At the ML-r²SCAN+rVV10 level, the (2 1 1) surface plane of cubic TiNb3 (Pm-3n) shows a surface energy of 2.43 J/m². At the ML-HSE06 hybrid DFT level, the (0 1 0) surface plane of triclinic Pb4K2O7 (P-1) (from the bulk band edges) shows an ionization potential of 4.94 eV. At the ML-r²SCAN+rVV10 level, K2Sn2O3 (Pnma) shows a shear modulus of 16.0 GPa. According to ML-r²SCAN+rVV10, rhombohedral AgScTeS (R-3m) has a mean electron effective mass of 1.05 electron masses.